ML-r2SCAN meta-GGA predicts that Cu2PtPd [#225] has an average interband contribution to Im(ε) in the 800–2500 nm range of 32.0.
ML-r2SCAN meta-GGA predicts that Y15GdO24 [#5] has a F_vib(100 K) of 58.0 meV atom⁻¹.
ML-r2SCAN meta-GGA predicts that BaTh2Ge [Cmcm] has an intensity reflection coefficient at 550 nm of 54.6 %.
ML-r²SCAN+rVV10 gives ScCl3 [#12] a F_vib(100 K) of 30.8 meV atom⁻¹.
ML-r²SCAN+rVV10 predicts that GeS2 [#43] has a bulk modulus divided by modulus of rigidity of 1.66.
ML-r²SCAN+rVV10 and r²SCAN gives BeCl2 [Ibam] an electron Fröhlich coupling constant of 1.11.
ML-r²SCAN+rVV10 and r²SCAN predicts that PdK2TeSe [#44] has a largest longitudinal piezoelectric charge coefficient of 3.0 pC/N.
ML-r²SCAN + spin-orbit coupling predicts that BiInSn2Te5 [Cmc21] has a valence-band spin-splitting energy of 87.65 meV.
ML-r2SCAN meta-GGA predicts that Ga2Ni4Y2Ag [#12] has an interband ε2 at 1.5 eV of 21.6.
ML-r2SCAN meta-GGA predicts that Y4Zn3Sn [R-3m] has an interband ε2 at 1.25 eV of 24.7.
ML-r2SCAN meta-GGA predicts that Pt9PdHf2 [#123] has a root-mean-square Fermi velocity of 3.59 ×10⁵ m/s.
ML-HSE06 hybrid DFT gives Hf3UCd3WN10 [C2/c] an estimated SOC-corrected minimum direct gap of 2.23 eV.